Estimated by a model fitted to DFT

4H-SiC [P63mc], Se on Si's site next to Sn on Si's site by ML-HSE06 hybrid DFT (remark: shallow levels aren't counted) -> transition level above valence band (+1/0) 2.15 eV
baddeleyite-type HfO2, Ca–Ca defect pair (Ca(Hf)–Ca(Hf)) by ML-predicted HSE06 hybrid DFT (remark: shallow levels aren't counted) -> transition level above valence band (0/-1) 1.07 eV
wurtzite GaN [P63mc], C on Ga's site next to Hf on Ga's site by ML-predicted HSE06 hybrid DFT -> binding energy (positive if they attract) (C_Ga(+1) + Hf_Ga(+1) + e⁻ → C_Ga–Hf_Ga(+1)) 0.55 eV